{"compound": "ordered GaSb₀.₅As₀.₅", "space_group": "P4̄m2", "system": "Si_{Ga}, under the most favorable growth conditions for the defect", "method": "ML-r²SCAN+rVV10 with HSE06 band edges", "remark": "further charges may be stable", "charge-state 0 formation energy (E_F at the VB maximum) [eV]": 0.90}
{"compound": "PtS2", "space_group": "R-3m", "system": "Pt vacancy, in the growth that favours it most", "method": "ML-r²SCAN+rVV10 with HSE06 band edges", "remark": "further charges may be stable", "charge-state 0 formation energy (E_F at the VB maximum) [eV]": 2.76}
{"compound": "MgSe", "space_group": "Fm3̄m", "system": "Si_{Mg}, under the most favorable growth conditions for the defect", "method": "ML-r²SCAN with HSE06 band edges", "remark": "further charges may be stable", "charge-state 0 formation energy (E_F at the VB maximum) [eV]": 1.77}
{"compound": "YVO₄", "space_group": "I4₁/amd", "system": "Cl_{O}, under the most favorable growth conditions for the defect", "method": "ML-r²SCAN with HSE06 band edges", "remark": "further charges may be stable", "charge-state 0 formation energy (E_F at the VB maximum) [eV]": 2.10}
{"compound": "Ba₂B₄Se₁₃", "space_group": "P2₁/c", "system": "I_{Se}, under the most favorable growth conditions for the defect", "method": "ML-r²SCAN with HSE06 band edges", "remark": "further charges may be stable", "charge-state 0 formation energy (E_F at the VB maximum) [eV]": 1.73}
{"compound": "ZnPb(AlO₃)₂", "space_group": "R3̄", "system": "As_{O}, under the most favorable growth conditions for the defect", "method": "ML-r²SCAN with HSE06 band edges", "remark": "further charges may be stable", "charge-state 0 formation energy (E_F at the VB maximum) [eV]": 6.43}
{"compound": "Pb3ZrTi2O9", "space_group": "Cm", "system": "Nb on Zr's site, in the growth that favours it most", "method": "ML-r²SCAN with HSE06 band edges", "remark": "further charges may be stable", "charge-state 0 formation energy (E_F at the VB maximum) [eV]": 1.36}
{"compound": "AgMg₂BiSe₄", "space_group": "I4̄2m", "system": "Mg_{Ag}, under the most favorable growth conditions for the defect", "method": "ML-r²SCAN+rVV10 with HSE06 band edges", "remark": "further charges may be stable", "charge-state 0 formation energy (E_F at the VB maximum) [eV]": 0.96}
{"compound": "ordered BeGeAs₁.₅P₀.₅", "space_group": "C2", "system": "Ga_{Ge}, under the most favorable growth conditions for the defect", "method": "ML-r²SCAN with HSE06 band edges", "remark": "further charges may be stable", "charge-state 0 formation energy (E_F at the VB maximum) [eV]": 0.62}
{"compound": "Ca₄Ti₂O₇F₂", "space_group": "P2₁/c", "system": "Si_{Ca}, under the most favorable growth conditions for the defect", "method": "ML-r²SCAN with HSE06 band edges", "remark": "further charges may be stable", "charge-state 0 formation energy (E_F at the VB maximum) [eV]": 2.83}
{"compound": "SrTe₃O₈", "space_group": "P4₂/m", "system": "P_{O}, under the most favorable growth conditions for the defect", "method": "ML-r²SCAN with HSE06 band edges", "remark": "further charges may be stable", "charge-state 0 formation energy (E_F at the VB maximum) [eV]": 6.67}
{"compound": "ordered Mg₀.₅Zn₀.₅O", "space_group": "P3m1", "system": "N_{O}, under the most favorable growth conditions for the defect", "method": "ML-r²SCAN with HSE06 band edges", "remark": "further charges may be stable", "charge-state 0 formation energy (E_F at the VB maximum) [eV]": 2.62}
{"compound": "ZrOS", "space_group": "P213", "system": "Cu on Zr's site, in the growth that favours it most", "method": "ML-r²SCAN with HSE06 band edges", "remark": "further charges may be stable", "charge-state 0 formation energy (E_F at the VB maximum) [eV]": 3.98}
{"compound": "BaAg₂GeSe₄", "space_group": "I222", "system": "N_{Se}, under the most favorable growth conditions for the defect", "method": "ML-r²SCAN+rVV10 with HSE06 band edges", "remark": "further charges may be stable", "charge-state 0 formation energy (E_F at the VB maximum) [eV]": 3.05}
{"compound": "NaGe₃P₃", "space_group": "Pmc2₁", "system": "K_{P}, under the most favorable growth conditions for the defect", "method": "ML-r²SCAN with HSE06 band edges", "remark": "further charges may be stable", "charge-state 0 formation energy (E_F at the VB maximum) [eV]": 2.62}
{"compound": "CaZnO2", "space_group": "Pnma", "system": "interstitial O, in the growth that favours it most", "method": "ML-r²SCAN with HSE06 band edges", "remark": "further charges may be stable", "charge-state 0 formation energy (E_F at the VB maximum) [eV]": 2.20}